Estimated by a model fitted to DFT

With ML-estimated r²SCAN+rVV10, we obtain for BaSnO3(100) on RbLuSe2(0001) a work per unit area to separate the interface into two free surfaces of 0.8 J m-2.
With ML-estimated r²SCAN+rVV10, we obtain for RbErS2(10-14) on GaAs(110) a work per unit area to separate the interface into two free surfaces of 0.5 J m-2.